Estimated by a model fitted to DFT

crystal, theory, remark, W_sep [J/m²]
InTaO4(110) [P2/c] covered by Ta3AlC2(0001) [P63/mmc], ML-r²SCAN+rVV10, this method failed a lab check: work of separation, 2.67
Co2Al9(001) [P21/c] covered by Ni3P(100) [I-4], ML-r²SCAN+rVV10, -, 3.43
Ga2AsP(100) [P-4m2] [zincblende (110)] covered by KNbO3(100) [Amm2], ML-r²SCAN+rVV10, -, 0.42
MgCl2(0001) [P-3m1] covered by Cu2MgSiS4(010) [Pmn21], ML-r²SCAN+rVV10, -, 0.21
Fm-3m SrCl2(110) on Pn-3m Ag2O(100), ML-r²SCAN+rVV10, -, 1
C2/m Ga2O3(100) on R-3m CaUO4(01-12), ML-r²SCAN+rVV10, -, 0.8
Fm-3m La(110) on P6/mmm ThIr5(0001), ML-r²SCAN+rVV10, -, 4.64
SrHg(110) [Pm-3m] covered by Pd3Sn(100) [Pm-3m], ML-r²SCAN+rVV10, -, 2.7